Note: every value here is a machine-learned estimate of the named method's result; none was calculated or measured. Some random noise has been added.

As for W-terminated WC(0001) coated with Sn(100), with 4.6 atoms of S per square nanometre at the boundary (remark: this method has passed no lab check, and failed one on pairs that react), the relaxed separation energy per unit area with ML-estimated r2SCAN+rVV10 comes out at 0.88 J m-2.
The work of separation after relaxation for TiN(001) on SrF2(110) with 9.2e14 S atoms per square centimetre where the two meet (remark: this method failed a lab check: a work of adhesion's change between two substrates), according to ML-estimated r2SCAN+rVV10, is 0.3 J m-2.
For a system consisting of the Sc(0001)-on-bixbyite-type In2O3(110) interface carrying 12.4 atoms of F per square nanometre (remark: not checked against measurements), the ML-estimated r2SCAN impurity-modified work of separation is 4.53 J m-2.
Question: For Sn(100) on Hf-terminated SrHfO3(101) with C impurities at 4.5e14 cm⁻² where the two meet (remark: not checked against measurements), what is the relaxed film-substrate work of separation in ML-estimated r2SCAN? Answer: 0.69 J m-2.
Here the work of separation (relaxed, with the impurity staying on whichever surface gives the lower energy) for Ta(110)/BaO-terminated BaTiO3(001) with C at a coverage of 1/3 ML between film and substrate (remark: this method failed a lab check: a work of adhesion's change between two substrates) is given by ML-estimated r2SCAN+rVV10 as about 0.9 J m-2.
